Formula & Symmetry & Method & −Re(ε)/Im(ε) at a wavelength of 633 nm \\
\hline
As$_{4}$Hf$_{5}$S & No. 139 & ML-DFT (r2SCAN) & 0.23 \\
InRh$_{2}$Zr & No. 139 & ML-DFT (r2SCAN) & 0.00 \\
Cu3Bi3Sb3Pb & P4/mmm & ML-DFT (r2SCAN) & 0.72 \\
SrSiPtGa2 & P4/nmm & ML-DFT (r2SCAN) & 0.26 \\
Al$_{6}$CuFe$_{2}$Pd$_{3}$ & No. 71 & ML-DFT (r2SCAN) & 0.18 \\
AuIn$_{5}$ & No. 65 & ML-DFT (r2SCAN) & 2.10 \\
B$_{4}$NbV & No. 191 & ML-DFT (r2SCAN) & 0.64 \\
Mg$_{4}$Pt$_{3}$Sn & No. 67 & ML-DFT (r2SCAN) & 0.88 \\
Pd2NiV4 & R-3m & ML-DFT (r2SCAN) & 0.11 \\
Mg$_{3}$Pd$_{4}$Pt$_{12}$Ti$_{8}$ & No. 62 & ML-DFT (r2SCAN) & 0.01 \\
HfZrFe14Cu2Ni & P1 & ML-DFT (r2SCAN) & 0.18 \\
Co3Ni2Pd & C2/m & ML-DFT (r2SCAN) & 0.54 \\
Ca$_{2}$InSn$_{3}$Zn$_{4}$ & No. 8 & ML-DFT (r2SCAN) & 0.00 \\
Ag$_{16}$Ca$_{7}$NaPdRu$_{7}$ & No. 26 & ML-DFT (r2SCAN) & 0.33 \\
Ti2Si3Ge9Mo4 & P1 & ML-DFT (r2SCAN) & 0.00 \\
Co$_{4}$LaRh$_{6}$W$_{3}$ & No. 26 & ML-DFT (r2SCAN) & 0.00 \\
PdRh$_{3}$Sr$_{4}$Zn$_{6}$ & No. 166 & ML-DFT (r2SCAN) & 0.24 \\
HfPt$_{10}$Zr & No. 216 & ML-DFT (r2SCAN) & 0.03 \\
BiNb$_{2}$Sn & No. 99 & ML-r2SCAN+rVV10 & 0.01 \\
Sc2Ir4GaSn & R-3m & ML-DFT (r2SCAN) & 0.05 \\
Y4NiAu3 & Pmm2 & ML-DFT (r2SCAN) & 0.47 \\
Ir$_{5}$Pd & No. 38 & ML-DFT (r2SCAN) & 0.64 \\
Ag$_{2}$Au$_{5}$Sr$_{5}$ & No. 12 & ML-DFT (r2SCAN) & 0.53 \\
Ca2Ba4Ni5 & Fmmm & ML-DFT (r2SCAN) & 0.06 \\
Lu3HfTe4 & Pm-3m & ML-r2SCAN+rVV10 & 0.59 \\
InPt$_{3}$Sc$_{4}$ & No. 12 & ML-DFT (r2SCAN) & 0.27 \\
Al$_{2}$Ca$_{2}$Hf$_{3}$ & No. 12 & ML-DFT (r2SCAN) & 0.10 \\
CsCl-type AlY & - & ML-DFT (r2SCAN) & 0.06 \\
Ni$_{2}$PtSrZr$_{2}$ & No. 164 & ML-DFT (r2SCAN) & 0.01 \\
Mg2Pd4InAl3 & P3m1 & ML-DFT (r2SCAN) & 1.03 \\
MoPt$_{9}$Ta$_{2}$Th$_{3}$Ti$_{6}$ & No. 147 & ML-DFT (r2SCAN) & 0.08 \\
CaSbTe2F & P4/nmm & ML-r2SCAN+rVV10 & 0.56 \\